## monoclinic Sm2HgSO3 (space group #9), (201) face
ML-r2SCAN results
remark: 4f levels left out
ionization energy: 5.5 eV

## tetragonal Cs3Ga3SiGeTe9 (space group #82), (121) face
ML-r2SCAN results
ionization energy: 4.5 eV

## orthorhombic MgCd2Se3 (space group #36), (100) face
ML-r2SCAN+rVV10 results
ionization energy: 6.4 eV

## tetragonal calcium bromide (space group #122), (100) face
ML-r2SCAN+rVV10 results
ionization energy: 7.4 eV